Q: What does ML-DFT-r2SCAN give for Na2TcH9 (P-62m)?
A: The high-frequency dielectric constant ε∞ is 2.95.